Estimates from a network trained on simulations for real and hypothetical materials (not calculations):

When FeNi3Cu2 (P2/c) is calculated with ML-r2SCAN, the estimated bandgap energy is 0.00 eV.
When Zr4Rh (I4/m) is calculated with ML-r2SCAN, the estimated bandgap energy is 0.00 eV.
When YCuGa5 (P4/mmm) is calculated with ML-r2SCAN, the estimated bandgap energy is 0.00 eV.
When TaNi3Pt (P-1) is calculated with ML-r2SCAN, the estimated bandgap energy is 0.00 eV.
When AlCr4RuS8 (Pmc21) is calculated with ML-r2SCAN+U, the estimated bandgap energy is 0.52 eV.
We ran ML-r2SCAN on Hf3Mg8In6MoN6 (C2/c) and found that its estimated bandgap energy is 0.00 eV.
When Ti8CN4 (R-3m) is calculated with ML-r2SCAN, the estimated bandgap energy is 0.00 eV.
When Rb2CaUS4 (P2/m) is calculated with ML-r2SCAN+rVV10, the estimated bandgap energy is 0.58 eV.